Surrogate-model predictions

According to surrogate r2SCAN+rVV10, Pnma Ir3Si4(100) on Pnma CaSnO3(010) (remark: this method failed a lab check: work of separation) has a work of separation of 2.85 J/m². According to surrogate r2SCAN+rVV10, Al(111) (Fm-3m)/Os(10-11) (P63/mmc) has a work of separation of 5.24 J/m². According to surrogate r2SCAN+rVV10, TaO2(100) (P42/mnm)/Al4C3(0001) (R-3m) (remark: this method failed a lab check: work of separation) has a work of separation of 1.07 J/m². At the surrogate r2SCAN+rVV10 level, MoO2(10-1) (P21/c)/Ru7B3(10-10) (P63mc) shows a work of separation of 2.32 J/m². According to surrogate r2SCAN+rVV10, WP2(111) (Cmc21)/Pt(111) (Fm-3m) has a work of separation of 3.56 J/m². According to surrogate r2SCAN+rVV10, a Rh(111)/SnO2(101) stack (remark: this method failed a lab check: a work of adhesion's change between two substrates) has a work of separation of 2.02 J/m². At the surrogate r2SCAN+rVV10 level, NbB(010) (Cmcm)/Cu(100) (Fm-3m) shows a work of separation of 3.72 J/m². According to surrogate r2SCAN+rVV10, Ag(110) (Fm-3m)/Co2AlSi2(0001) (P-3m1) has a work of separation of 1.99 J/m².